1. antimony(0001)–1L-WS₂ interface: ML-r2SCAN+rVV10 with HSE06 band edges (remark: this method failed a lab check) barrier height ΦBn 0.4 eV
2. monolayer BiOCl on Pb(100): ML-r2SCAN+rVV10 with HSE06 band edges (remark: this method failed a lab check) barrier height ΦBn -0.3 eV